Crystal	Symmetry	System	Theory	Remark	Result
a-(WO3)0.592(K2O)0.197(P2O5)0.12(B2O3)0.092	-	-	ML-r2SCAN+rVV10	a learned potential made the glass	E-modulus 27 GPa
interface between Re3Zr and a-ZrO2	-	-	ML-r²SCAN	a learned potential made the glass	rigid work of separation 3.6 J/m2
Cu3Au (111)/SnO monolayer	-	-	ML-r2SCAN+rVV10 with HSE06 band edges	this method failed a lab check	electron injection barrier 1.5 eV
Cu with Rh in solid solution (700 K)	-	-	ML-r²SCAN	-	grain boundary segregation free energy -0.1 eV
Ba0.5Pb0.5TiO3/Sr0.5Pb0.5ZrO3 heterostructure, (001) orientation, at the in-plane lattice constant of PbTiO3	-	-	an ML model of a dielectric-dependent hybrid+SOC	this method failed a lab check	VBO (Ba0.5Pb0.5TiO3 relative to Sr0.5Pb0.5ZrO3) -0.1 eV
a-(B2O3)0.296(CaO)0.324(SiO2)0.268(Al2O3)0.113	-	-	ML-r2SCAN+rVV10	a learned potential made the glass	E-modulus 62 GPa
RbGa2Te (001)	#122	from the bulk band edges	ML-HSE	-	ionization potential (IP) 3.4 eV
fcc copper	-	ruthenium dissolved at low concentration	ML-r²SCAN	-	heat of solution ΔH_sol from the pure element 1.1 eV
amorphous Mg30S32Se38	-	-	ML-r2SCAN+rVV10	a learned potential made the glass	E-modulus 32 GPa
HfZnSi	Pnma	(101) surface	ML-r²SCAN	-	work function Φ 4.4 eV
Ge8H4Br3N	#14	-	ML-r2SCAN+rVV10	-	average electron effective mass 0.6 mₑ
Al2Cu5Mn	#123	-	ML-r²SCAN	-	plasma energy ħω_p 5.9 eV
Mo2NiCo6InSc2N3	#38	-	ML-r²SCAN	-	ΔE_f -0.4 eV atom⁻¹
Fe5Ga2Si	P4/mmm	(113) surface	ML-r²SCAN	-	γ_surf 1.7 J/m2
a-(Ta2O5)0.379(TiO2)0.221(SiO2)0.221(BaO)0.179	-	-	ML-r2SCAN with HSE06's shift	a learned potential made the glass; this method failed a lab check	estimated optical band gap (Tauc) 4.5 eV
film of a-Al0.8Sc0.2O1.5 on GaAs	-	-	ML-r2SCAN with hybrid band edges	a learned potential made the glass; this method failed a lab check	CBO (Al0.8Sc0.2O1.5 relative to GaAs) 2.3 eV
CdMgO2	#141	-	ML-r²SCAN	-	static dielectric constant ε_0 17
AuAl2 (111)/MoSe2 monolayer	-	-	ML-r2SCAN+rVV10 with HSE06 band edges	this method failed a lab check	electron injection barrier 0.6 eV
TaPd3 on top of InAlAs2 (110)	-	-	ML-r2SCAN with HSE06 band edges	this method failed a lab check	electron injection barrier 0.5 eV
Si2Te3 (silicon telluride)	#178	-	ML-r2SCAN+rVV10	-	r2SCAN-BTE orientationally averaged lattice thermal conductivity at 300 K in the isotopically pure limit 0.7 W m-1 K-1
CSc2O4	#227	-	ML-HSE	-	estimated VBM–CBM gap 3.6 eV
C4H9CaCl2N3O11	#2	-	ML-r²SCAN	-	estimated VBM–CBM gap 4.0 eV
Rh (001)/Sr-terminated SrHfO3 (101) stack	-	-	ML-r2SCAN+rVV10 with HSE06 band edges	-	electron injection barrier 2.7 eV
a-Si47C25H28 (at.%, mass density 2.085 g cm⁻³)	-	-	ML-r2SCAN+rVV10	a learned potential made the glass	formation energy E_f 0.1 eV atom⁻¹